crystal & theory & remark & conduction band offset (insulator relative to the semiconductor) [eV] \\
\hline
amorphous Tm0.6In0.4O1.5/GaN interface & ML-r2SCAN with hybrid band edges & a learned potential made the glass; this method failed a lab check; 4f levels left out & -0.28 \\
amorphous Zr0.9Ti0.1O1.22N0.52/4H-SiC interface & ML-r2SCAN with hybrid band edges & a learned potential made the glass; this method failed a lab check & -0.47 \\
amorphous TiN0.52O1.22/InP interface & ML-r2SCAN with hybrid band edges & a learned potential made the glass; this method failed a lab check & 0.83 \\
amorphous Dy0.6Al0.4O1.5 on InGaP2 & ML-r2SCAN with hybrid band edges & a learned potential made the glass; this method failed a lab check; 4f levels left out & 1.97 \\
amorphous Al2Si2O7 on GaP & ML-r2SCAN with hybrid band edges & a learned potential made the glass; this method failed a lab check & 2.80 \\
amorphous Tm0.9La0.1O1.5 on GaN & ML-r2SCAN with hybrid band edges & a learned potential made the glass; this method failed a lab check; 4f levels left out & 1.44 \\
amorphous Nd2O3/4H-SiC interface & ML-r2SCAN with hybrid band edges & a learned potential made the glass; this method failed a lab check; 4f levels left out & -0.34 \\
amorphous Ta0.9Sc0.1O2.4/GaN interface & ML-r2SCAN with hybrid band edges & a learned potential made the glass; this method failed a lab check & 1.34 \\
amorphous La0.5Ge0.5O1.07N0.46/GaN interface & ML-r2SCAN with hybrid band edges & a learned potential made the glass; this method failed a lab check & 1.17 \\
amorphous Er0.7Ga0.3O1.5/GaN interface & ML-r2SCAN with hybrid band edges & a learned potential made the glass; this method failed a lab check; 4f levels left out & 1.13 \\
amorphous Hf0.9Mg0.1O1.9/single-layer WSe2 interface & ML-r2SCAN with hybrid band edges & a learned potential made the glass; this method failed a lab check & 1.69 \\
amorphous Ta0.6Ti0.4O2.3/single-layer MoS2 interface & ML-r2SCAN with hybrid band edges & a learned potential made the glass; this method failed a lab check & 0.84 \\